Predictions of a model fitted to DFT for known or invented materials

We ran ML-r2SCAN meta-GGA on orthorhombic Se2NiC in #65 and found that its interband imaginary permittivity ε″ at 2 eV is 9.2.